## (0001) GaBi3Se4 surface (R-3m)
ML-r2SCAN+rVV10 results
workfunction: 4.98 eV

## amorphous Ta0.16Te0.25Se0.59
ML-r2SCAN+D3 results
remark: a learned potential made the glass
estimated band gap excluding tail states: 1.28 eV